ML estimates for known or invented materials (not first-principles results):

Calculations on Pd15InAu4 (P4/mmm) with ML-r²SCAN yield a cohesive energy of the solid of 4.0 eV atom⁻¹.
With ML-r²SCAN, we obtain for Fe12TcB5 (R-3m) an energy of the lowest plasmon mode of 20 eV.
Calculations on interstitial H in CdGaSiAg2Te2Se3 (P-1) with ML-r2SCAN+rVV10, against HSE06's band edges yield a deepest defect level measured from the nearest band edge of 0.47 eV.
Calculations on Al3Ga19Ni9Rh2 (R3m) with ML-r²SCAN yield an unscreened plasma energy of the conduction electrons of 4.4 eV.
With ML-r²SCAN, we obtain for Ti2C (I4_1/amd) an interband imaginary permittivity ε″ at 3 eV of 12.
Calculations on I4/mmm Sr4P2O(101) on P42/mnm GeO2(100) with ML-r2SCAN+rVV10 with HSE06 band edges yield a band offset CBM(film) − CBM(substrate) of 1.7 eV.
Calculations on HfZrScSn2C (P6_3/mmc) with ML-r²SCAN yield a Poisson coefficient of 0.23.
With ML-r2SCAN shifted to the HSE06 gap, we obtain for SrCaH2Br2 (P4mm) a zero-frequency electronic birefringence Δn(0) of 0.006.
Calculations on YAg8Zn4 (I4/mmm) with ML-r²SCAN yield a hyperbolic bandwidth of 0.00 eV.
Calculations on Pb2SeO5 (C2/c) with ML-HSE yield a refraction index of 2.0.
With ML-r2SCAN shifted to the HSE06 gap, we obtain for Cs3Lu3HfO8 (Cm) an α at 589 nm (direct transitions only) of 0 per μm.
Calculations on CrHf2Se4 (C2/m) with ML-r²SCAN yield a ρλ product along the best axis of 26 ×10⁻¹⁶ Ω m².